# Properties predicted by machine learning for known or invented materials

trigonal O6SrTaV [P3, trigonal] by ML-r2SCAN => largest thin-film piezoelectric coefficient e_31,f 0.61 C/m2
cubic ordered Mg0.25Zn0.75Te [P-43m, cubic] by ML-r²SCAN+rVV10 and r²SCAN => largest thin-film piezoelectric coefficient e_31,f 0.0321 C/m2
Mg6MnVO8 [Pmn21] by ML-PBEsol+U => largest thin-film piezoelectric coefficient e_31,f 0.68 C/m2
rhombohedral Cu7Hf8K7Se24 [R3m, rhombohedral] by ML-r2SCAN => largest thin-film piezoelectric coefficient e_31,f 0.207 C/m2
rhombohedral As6FeO24Ta3 [R3, rhombohedral] by ML-r²SCAN+U and HSE06 => largest thin-film piezoelectric coefficient e_31,f 0.137 C/m2
monoclinic PdS4Zr2 [Cm, monoclinic] by ML-r2SCAN => largest thin-film piezoelectric coefficient e_31,f 0.68 C/m2
orthorhombic strontium tetraborate [Pmn21, orthorhombic] by ML-r2SCAN => largest thin-film piezoelectric coefficient e_31,f 0.61 C/m2
BaGa2BiSeS3 [P1] by ML-r2SCAN => largest thin-film piezoelectric coefficient e_31,f 0.56 C/m2